According to ML-DFT-HSE06, interstitial V in NiCoV2O7 (Cc) (remark: further charges may be stable) has a (0/−1) defect level above the top of the valence band of 2.9 eV.
At the ML-DFT-r2SCAN level, Mg3PdS6 (R-3) shows a formation enthalpy of -0.9 eV per atom.
According to ML-DFT-r2SCAN, a dilute Au solute in Ru (P63/mmc) has an enthalpy of solution from the pure element of 1.5 eV.
At the ML-r2SCAN+rVV10 with HSE06 band edges level, the Hf(0001)/BaSO4(001) (baryte structure) interface shows a ΦBn of 2.8 eV.
According to ML-DFT-r2SCAN, a-TaSiAlYOxNy (Ta:Si:Al:Y = 46:39:9:6, O:N = 83:17) (remark: a learned potential made the glass) has an energy of formation (E_form) of -2.6 eV per atom.
According to ML-r2SCAN+rVV10, the AlCu2GaTe8Zn4(102) surface (I-42m) has an E_vac − E_VBM of 5.1 eV.
According to ML-r2SCAN with HSE06 band edges, a ZrGa2/CdS(000-1) stack (remark: this method failed a lab check) has a ΦBn of 0.4 eV.
At the ML-r2SCAN+U+rVV10 level, the (10-14) surface of CuSnO3 (R-3c) shows an E_vac − E_VBM of 6.6 eV.
At the ML-r2SCAN+rVV10 level, GaIn3O6 (Ia-3) shows a G of 69 GPa.
At the ML-DFT-r2SCAN level, a neutral tellurium vacancy in As2O2Te (I4/mmm) (Te-rich limit) shows a defect formation energy of 0.4 eV.
At the ML model of the study of adsorption in HSE06+D4 (starting from r2SCAN's structures) level, the CrSiTe4(31-1) surface (C2/m) shows a HSE06-D4 Ead of H of -0.1 eV.
At the ML-DFT-r2SCAN level, B2Cr3Dy (P6/mmm) shows an electrical resistivity at 300 K of 44 μΩ·cm.
At the ML-DFT-r2SCAN level, a neutral zirconium vacancy in Pd2Rh3Si5V4Zr2 (P6/mmm) (Zr-rich limit) shows a defect formation energy of 3.8 eV.
According to ML-DFT-r2SCAN, the Fe4ZnZr5(001) surface (P4/mmm) has an E_vac − EF of 4.0 eV.
According to ML-DFT-r2SCAN, the Ga5La3O16Zn4(110) surface (Pmma) has a surface energy of 1.3 J/m2.
At the ML-r2SCAN+rVV10 with HSE06 band edges level, the Ta(110)/LaOCl(001) (matlockite structure) interface shows a ΦBn of 1.4 eV.